Estimated by a model fitted to DFT

[ML-DFT-HSE06] beta-Ga2O3 (C2/m), interstitial C next to interstitial Cr: binding energy for Cᵢ•• + Crᵢ•• -> (Cᵢ–Crᵢ)•••• (> 0 is attractive) = -1.05 eV
[ML-estimated DFT-HSE06] cubic Sc2O3 (Ia-3), F on O's site next to P on O's site: binding energy for F_O• + P_O••••• -> (F_O–P_O)•••••• (> 0 is attractive) = -0.86 eV
[ML-estimated DFT-HSE06] InGaZnO₄ (P2/m), oxygen-site tellurium neighboring indium-site yttrium (Te_O–Y_In), an ordered alloy: binding energy for Fermi level at the valence band maximum (> 0 is attractive) = 0.37 eV
[surrogate DFT-HSE06] zinc-blende InP, indium-site aluminum neighboring the potassium interstitial (Al_In–Kᵢ): binding energy for Fermi level at the valence band maximum (> 0 is attractive) = 0.01 eV
[ML-estimated DFT-HSE06] zinc-blende SiC, carbon-site chlorine neighboring the fluorine interstitial (Cl_C–Fᵢ): binding energy for neutral pair from neutral constituents (> 0 is attractive) = 3.52 eV
[estimated DFT-HSE06] 2H-AlN, aluminum-site indium neighboring aluminum-site manganese (In_Al–Mn_Al): binding energy for neutral pair from neutral constituents (> 0 is attractive) = 0.07 eV
[estimated DFT-HSE06] hexagonal BN, C on B's site next to Zn on B's site: binding energy for neutral pair from neutral constituents (> 0 is attractive) = 3.78 eV
[estimated DFT-HSE06] diamond cubic Si, nickel interstitial neighboring the vanadium interstitial: binding energy for Niᵢ× + vanadiumᵢ× -> (Niᵢ–vanadiumᵢ)× (> 0 is attractive) = 0.42 eV
[estimated DFT-HSE06] zinc-blende GaP (F4̄3m), phosphorus-site selenium neighboring gallium-site titanium (Se_P–Ti_Ga): binding energy for Fermi level at the valence band maximum (> 0 is attractive) = -0.39 eV
[ML-predicted DFT-HSE06] monoclinic HfO₂ (P2₁/c), hafnium-site tungsten neighboring the copper interstitial (W_Hf–Cuᵢ): binding energy for W_Hf•• + Cuᵢ• -> (W_Hf–Cuᵢ)••• (> 0 is attractive) = -0.03 eV
[ML-predicted DFT-HSE06] α-Al₂O₃ (R3̄c), aluminum-site lanthanum neighboring the chromium interstitial (La_Al–Crᵢ): binding energy for La_Al× + Crᵢ′ + e⁻ -> (La_Al–Crᵢ)′′ (> 0 is attractive) = 0.64 eV
[ML-predicted DFT-HSE06] monoclinic ZrO2 (P21/c), S on O's site next to a vacancy of O: binding energy for S_O•• + Vac_O•• -> (S_O–Vac_O)•••• (> 0 is attractive) = 0.34 eV
[ML-predicted DFT-HSE06] hexagonal La₂O₃ (P3̄m1), lanthanum-site magnesium neighboring oxygen-site sulfur (Mg_La–S_O): binding energy for Mg_La′ + S_O× -> (Mg_La–S_O)′ (> 0 is attractive) = 0.8 eV
[surrogate DFT-HSE06] anatase TiO₂, titanium vacancy defect neighboring the lithium interstitial (Vac_Ti–Liᵢ): binding energy for Vac_Ti′′′′ + Liᵢ• -> (Vac_Ti–Liᵢ)′′′ (> 0 is attractive) = 1.29 eV
[surrogate DFT-HSE06] wurtzite GaN, gallium-site aluminum neighboring gallium-site hafnium (Al_Ga–Hf_Ga): binding energy for Al_Ga× + Hf_Ga• -> (Al_Ga–Hf_Ga)• (> 0 is attractive) = 0.02 eV
[surrogate DFT-HSE06] zinc-blende GaAs (F4̄3m), arsenic-site carbon neighboring gallium-site tungsten (C_As–W_Ga): binding energy for neutral pair from neutral constituents (> 0 is attractive) = 1.44 eV